Machine-learning estimates, not calculations

1. P-3m1 HfTe2(0001) on Pm-3m MgAg(100): ML-r²SCAN+rVV10 work of separation 0.9 J/m²
2. Mo3Ge(111)/Ru(0001) junction: ML-r²SCAN+rVV10 work of separation 4.97 J/m²